Machine-learning estimates, not calculations

* Tb(10-11) [P63/mmc]/W(110) [Pm-3n] interface: ML-estimated r2SCAN+rVV10 work of separation 3.99 J/m2
* Ir2Si(001) [Pnma]/BaTiO3(100) [Amm2] interface: ML-estimated r2SCAN+rVV10 (remark: this method failed a lab check: work of separation) work of separation 1.58 J/m2
* Au(100) [Fm-3m]/Hf2Si(101) [I4/mcm] interface: ML-estimated r2SCAN+rVV10 work of separation 3.63 J/m2
* LaB6(111) [Pm-3m]/CrGeTe3(0001) [R-3] interface: ML-estimated r2SCAN+rVV10 (remark: this method failed a lab check: work of separation) work of separation 0.49 J/m2
* Ni2Si(101) [Pnma]/Bi2Te2S(0001) [R-3m] interface: ML-estimated r2SCAN+rVV10 (remark: this method failed a lab check: work of separation) work of separation 1.06 J/m2
* KAs(001) [P212121]/SiC2N4(100) [Pn-3m] interface: ML-estimated r2SCAN+rVV10 work of separation 0.98 J/m2
* Ag(100) [Fm-3m]/Lu(10-11) [P63/mmc] interface: ML-estimated r2SCAN+rVV10 work of separation 2.71 J/m2
* CoGe(110) [C2/m]/FePt(001) [P4/mmm] interface: ML-estimated r2SCAN+rVV10 work of separation 3.9 J/m2
* CrB4(001) [Pnnm]/B6P(10-11) [R-3m] interface: ML-estimated r2SCAN+rVV10 (remark: this method failed a lab check: work of separation) work of separation 3.62 J/m2
* Pa(110) [I4/mmm]/SiC2N4(111) [Pn-3m] interface: ML-estimated r2SCAN+rVV10 (remark: this method failed a lab check: work of separation) work of separation 1.96 J/m2
* OsAl2(001) [I4/mmm]/Ca2SiO4(100) [Pnma] interface: ML-estimated r2SCAN+rVV10 work of separation 1.17 J/m2
* W(110) in contact with RuO2(110): ML-estimated r2SCAN+rVV10 (remark: this method has passed no lab check, and failed one on pairs that react) work of separation 4.13 J/m2
* MoSi2(110) [I4/mmm]/AgAuF4(112) [I4/mcm] interface: ML-estimated r2SCAN+rVV10 (remark: this method failed a lab check: work of separation) work of separation 2.37 J/m2
* P-3m1 Zr5Te6(11-20) on P-3m1 MgI2(0001): ML-estimated r2SCAN+rVV10 (remark: this method failed a lab check: work of separation) work of separation 0.26 J/m2
* Nb5Te4(110) [I4/m]/LuS(100) [Fm-3m] interface: ML-estimated r2SCAN+rVV10 work of separation 0.9 J/m2
* Cu(100) [Fm-3m]/SmRh(111) [Pm-3m] interface: ML-estimated r2SCAN+rVV10 work of separation 3.11 J/m2
* Sn(100) in contact with corundum-type Ga2O3(11−20): ML-estimated r2SCAN+rVV10 (remark: this method failed a lab check: a work of adhesion's change between two substrates) work of separation 0.59 J/m2
* Ni2Si(100) [Pnma]/Ga(001) [Cmce] interface: ML-estimated r2SCAN+rVV10 work of separation 2.65 J/m2
* MnPS3(001) [C2/m]/InP(110) [F-43m] interface: ML-estimated r2SCAN+rVV10 work of separation 0.24 J/m2
* Fm-3m Pt(110) on Pa-3 CuS2(110): ML-estimated r2SCAN+rVV10 work of separation 2.55 J/m2
* AgCl(100) [Fm-3m]/SbI3(0001) [R-3] interface: ML-estimated r2SCAN+rVV10 work of separation 0.37 J/m2
* Fm-3m Cu(111) on Fd-3m PrPt2(111): ML-estimated r2SCAN+rVV10 work of separation 2.86 J/m2
* NbRu(101) [P4/mmm]/Ir(100) [Fm-3m] interface: ML-estimated r2SCAN+rVV10 work of separation 5.95 J/m2
* R-3m Ti5Al2C3(0001) on Pbcn W2C(010): ML-estimated r2SCAN+rVV10 work of separation 4.97 J/m2